Surrogate-model predictions

| compound | space group | case | method | result |
|---|---|---|---|---|
| C | - | Ni_C–V_C complex in charge state 0, diamond-cubic | surrogate HSE06 | long-range migration barrier 7.6 eV |
| YOF | R-3m | Ru_i in charge state +3, rhombohedral | surrogate HSE06 | diffusion barrier 2.27 eV |
| ZrO2 | P42/nmc | Cd on Zr moving with a neighbouring V_Zr, q = -6, tetragonal | ML-HSE06 | migration enthalpy 2.63 eV |
| TiC | - | W on C moving with a neighbouring V_C, rock-salt | ML-r2SCAN | rate-limiting migration barrier 4.83 eV |
| GeO2 | P42/mnm | interstitial Co atoms with charge +2, rutile | ML-estimated HSE06 | rate-limiting migration barrier 0.42 eV |
| orthorhombic Si$_2$N$_2$O | - | interstitial vanadium diffusion, q=+3 | ML-r2SCAN | migration barrier 0.9 eV |
| rutile TiO2 | - | +3 state of interstitial P | surrogate HSE06 | diffusion barrier 1.27 eV |
| ZnO | - | Se(i)(0), wurtzite | ML-r2SCAN | diffusion barrier 0.79 eV |
| ZnS | - | Ru interstitial, q = 0, zinc-blende | estimated r2SCAN | migration barrier 0.98 eV |
| Ge | Fd-3m | Te_Ge–V_Ge complex [-1], diamond-cubic | surrogate HSE06 | activation energy for migration 1.08 eV |
| CdTe | F-43m | diffusing I interstitials in the +1 charge state, zinc-blende | ML-r2SCAN | rate-limiting migration barrier 0.7 eV |
| Ta | Im-3m | Mg_Ta-V_Ta pair, bcc | ML-r2SCAN | activation energy for migration 0.78 eV |
| Si3N4 | - | Sc_int with charge +3, β-phase | ML-HSE06 | migration enthalpy 0.32 eV |
| YF3 | Pnma | Co atom at an interstitial site in the +2 charge state, orthorhombic | surrogate HSE06 | diffusion barrier 1.78 eV |
| HfO2 | Pca21 | Lu hopping via vacancies, polar orthorhombic, on Hf's site, paired with a vacancy of Hf, charge -5 | surrogate HSE06 | diffusion barrier 2.96 eV |
| zinc-blende BAs | - | -3 state of Y_B–V_B pair | ML-predicted r2SCAN | activation energy for migration 3.85 eV |
| BN | - | N-site Br with an adjacent N vacancy in the +3 charge state, hexagonal | ML-predicted r2SCAN | long-range migration barrier 5.28 eV |
| zircon, ZrSiO4 | - | Pt atom at an interstitial site [0] | ML-predicted HSE06 | migration barrier 0.63 eV |
| La2O3 | P-3m1 | interstitial Pd diffusion, hexagonal, charge 0 | surrogate r2SCAN | migration enthalpy 0.62 eV |
| Sc2O3 | Ia-3 | Fe migration by the vacancy mechanism, bixbyite, on Sc's site, paired with a vacancy of Sc, charge -1 | surrogate HSE06 | energy barrier for diffusion (excluding formation) 2.77 eV |
| MgO | Fm-3m | mobile interstitial B in the +1 charge state, rock-salt | ML-predicted HSE06 | migration barrier 2.15 eV |
| SnO | P4/nmm | Sc(i) carrying total charge +3, tetragonal | ML-predicted r2SCAN | migration energy 0.98 eV |
| GaN | P63mc | As atom at an interstitial site [+1], wurtzite | ML-HSE06 | long-range migration barrier 1.09 eV |
| wurtzite AlN | - | +2 state of Cr in interstitial configuration | ML-predicted HSE06 | migration energy 2.38 eV |
| Al2O3 | R-3c | migration of interstitial Si, corundum, charge -2 | ML-r2SCAN | kinetic barrier to long-range diffusion 2.02 eV |
| WS2 | - | +3 state of interstitially diffusing Ga, bulk 2H | ML-predicted r2SCAN | diffusion barrier 1.09 eV |
| SiGe | - | interstitial Sr carrying total charge +2, ordered zinc-blende | ML-estimated r2SCAN | migration barrier 1.71 eV |
| ZnSe | F-43m | W_Zn-V_Zn pair in the -2 charge state, zinc-blende | estimated r2SCAN | rate-limiting migration barrier 1.7 eV |
| GaSb | F-43m | Mn(i) with charge +1, zinc-blende | surrogate r2SCAN | migration barrier 0.45 eV |
| CaF2 | Fm-3m | Si on the Ca site paired with a Ca vacancy in the 0 charge state, fluorite-type | ML-r2SCAN | kinetic barrier to long-range diffusion 1.99 eV |
| Y3Al5O12 | - | 0 state of the interstitial Sn atom, garnet | estimated r2SCAN | long-range migration barrier 0.71 eV |
| zinc-blende GaP | - | W on Ga moving with a neighbouring V_Ga, q = 0 | surrogate HSE06 | energy barrier for diffusion (excluding formation) 2.5 eV |